amorphous Hf-Zr-B-O (cation ratio Hf:Zr:B = 60:30:10)
functional: ML-r2SCAN+rVV10
remark: a learned potential made the glass
density: 7.73 g/cm³

amorphous Zn50Ag24Ga22In4 oxide
functional: ML-r2SCAN+rVV10
remark: a learned potential made the glass
density: 6.03 g/cm³

amorphous niobium-germanium-phosphorus-selenium (31 at.% Nb, 34 at.% Ge, 15 at.% P and 20 at.% Se)
functional: ML-r2SCAN+rVV10
remark: a learned potential made the glass
density: 5.89 g/cm³

amorphous Ta-Al-Nb-O (cation ratio Ta:Al:Nb = 45:32:23)
functional: ML-r2SCAN+rVV10
remark: a learned potential made the glass
density: 5.69 g/cm³

amorphous Ta19.2Si16.3O32.2N32.2
functional: ML-r2SCAN+rVV10
remark: a learned potential made the glass
density: 6.51 g/cm³

amorphous Te-Nb-W-O (cation ratio Te:Nb:W = 59:24:17)
functional: ML-r2SCAN+rVV10
remark: a learned potential made the glass
density: 5.47 g/cm³

iron-cobalt-tantalum glass (60 at.% Fe, 29 at.% Co and 11 at.% Ta)
functional: ML-r²SCAN
remark: a learned potential made the glass
density: 9.50 g/cm³

amorphous zirconium-magnesium-nitrogen (46 at.% Zr, 5 at.% Mg and 49 at.% N)
functional: ML-r²SCAN
remark: a learned potential made the glass
density: 5.87 g/cm³